Estimates, from a fitted model

Columns: ML-estimated fundamental gap [eV]; ML-estimated Young's modulus [GPa]; ML-estimated Debye temperature [K]; ML-estimated α_L [10⁻⁶/K]
Lu0.9Tm0.1N, 1.7 330 470 8.3
SnSe0.98I0.02 (Pnma, orthorhombic), 0.9 44 190 16.5
Li2SeS3, 2.2 42 300 23.9
HgH3Se2O6, 4.0 32 210 24.2
Ho8Sb2S15, 2.0 80 270 12.1
Co0.05Ni0.95F2, 5.7 110 460 12.0
EuRb2GeSe5, 1.5 28 150 21.4
Rb6Zr2Pd3Cl6F14, 2.5 35 210 21.9
Na3Zr2In5S13, 2.1 53 250 15.0
SrCu2PbS4, 1.4 57 240 12.1
Li2TeOsO6, 1.9 80 330 17.7
Mg0.89Mn0.11GeN2, 3.4 220 630 4.3
PdBiO3, 0.67 110 300 10.6
Nb3CN6, 2.0 200 480 7.0
GeO6S0.1Se1.9, 5.2 68 340 15.2
ScTlO2, 2.5 110 310 13.0